# Output of a DFT surrogate

| Compound | Space group | Method | Vibrational free energy (298 K) [meV/atom] |
|---|---|---|---|
| cubic F4Ge | I-43m | ML-r²SCAN+rVV10 | 13 |
| hexagonal OSeTi | P622 | ML-r²SCAN+rVV10 | 13 |
| cubic As4C3 | P-43m | ML-r2SCAN | 42 |
| monoclinic Mg3O4Zn | P2/c | ML-r2SCAN | 49 |
| In6MoO12 | R-3 | ML-r2SCAN | 30 |
| tetragonal CuGd3O14Sn3Zr | P4mm | ML-r2SCAN | 33 |
| tetragonal GaPSe4 | P-42c | ML-r²SCAN+rVV10 | -28 |
| V6BeSi | Pm-3 | ML-r2SCAN | 17 |
| SrGe2 | R-3m | ML-r2SCAN | -36 |
| rhombohedral CsCH2SO3 | R3m | ML-r2SCAN | 102 |
| hexagonal Cl9Nb2Rb3 | P6_3/mmc | ML-r²SCAN+rVV10 | -39 |
| trigonal BBe5NO5 | P3m1 | ML-r2SCAN | 118 |
| triclinic Al2BaGeSe6 | P1 | ML-r2SCAN | -31 |
| DyLu7P8S32 | P-3m1 | ML-r²SCAN+rVV10 | 1 |
| trigonal I2Na | P-3m1 | ML-r²SCAN+U+rVV10 | -79 |
| tetragonal AlCrLaO6 | I4_1/acd | ML-r2SCAN | 48 |
| Lu2BaGeO6 | R3 | ML-r²SCAN+U | 26 |
| hexagonal Ga3Li5 | P6_3/mcm | ML-r2SCAN | -1 |
| monoclinic GaHfO5Sc | P2_1/c | ML-r2SCAN | 44 |
| CsAlSi4Te10 | I-4 | ML-r²SCAN+rVV10 | -50 |
| tetragonal AgBrSeSr | P4/nmm | ML-r2SCAN | -66 |
| cubic Cu15Ge4 | I-43d | ML-r2SCAN | -28 |
| triclinic Hf7IrO56P16 | P1 | ML-r2SCAN | 70 |
| monoclinic H3Mn | C2/c | ML-r²SCAN+U | 150 |
| hexagonal CPV2 | P6_3/mmc | ML-r2SCAN | 49 |
| monoclinic Cu2In2MnS5 | Cm | ML-r2SCAN | -18 |
| tetragonal CuH2O12S2V3 | P4_2/m | ML-r2SCAN | 84 |
| cubic Ca4O19Ti6 | I23 | ML-r2SCAN | 41 |
| orthorhombic Ca3Ge2Sr | Pmc2_1 | ML-r2SCAN | -39 |
| rhombohedral Ca6I2O23S4 | R-3 | ML-r2SCAN | 53 |
| rhombohedral C6CaN6O6Ra2 | R-3 | ML-r2SCAN | 94 |
| orthorhombic BaGa4Se7 | Pmn2_1 | ML-r2SCAN | -39 |